At the ML-DFT-r2SCAN level, TiTaMo2 in P4/mmm shows a resistivity–mean free path product along the worst axis of 6.1 ×10⁻¹⁶ Ω m².
According to ML-DFT-r2SCAN, LaAgZr2Al4 intermetallic in Pm has a resistivity–mean free path product along the worst axis of 33.7 ×10⁻¹⁶ Ω m².
According to ML-DFT-r2SCAN, Sc4ZnGa3 intermetallic in Amm2 has a resistivity–mean free path product along the worst axis of 29.8 ×10⁻¹⁶ Ω m².
According to ML-DFT-r2SCAN, V2Se3 in P21/m has a resistivity–mean free path product along the worst axis of 585 ×10⁻¹⁶ Ω m².
According to ML-DFT-r2SCAN, Sc3Ni2AgMn3 intermetallic in P-62m has a resistivity–mean free path product along the worst axis of 30.7 ×10⁻¹⁶ Ω m².
According to ML-DFT-r2SCAN, LaRu2RhB2 (lanthanum ruthenium rhodium boride) in R-3m has a resistivity–mean free path product along the worst axis of 17.8 ×10⁻¹⁶ Ω m².
At the ML-DFT-r2SCAN level, Mn8Ru intermetallic in I4/mmm shows a resistivity–mean free path product along the worst axis of 26.3 ×10⁻¹⁶ Ω m².
At the ML-DFT-r2SCAN level, TiWB in Fmmm shows a resistivity–mean free path product along the worst axis of 17.3 ×10⁻¹⁶ Ω m².
According to ML-DFT-r2SCAN, GdCuAs2 (gadolinium copper arsenide) in P4/nmm has a resistivity–mean free path product along the worst axis of 212 ×10⁻¹⁶ Ω m².
According to ML-DFT-r2SCAN, V3Ru2RhW3 in I4/mmm has a resistivity–mean free path product along the worst axis of 16.7 ×10⁻¹⁶ Ω m².
At the ML-DFT-r2SCAN level, NiPt6Sb (nickel platinum antimonide) in Fmmm shows a resistivity–mean free path product along the worst axis of 14.0 ×10⁻¹⁶ Ω m².
At the ML-DFT-r2SCAN level, Ba2Rh3PdSb4 (barium rhodium palladium antimonide) in P-4m2 shows a resistivity–mean free path product along the worst axis of 46.8 ×10⁻¹⁶ Ω m².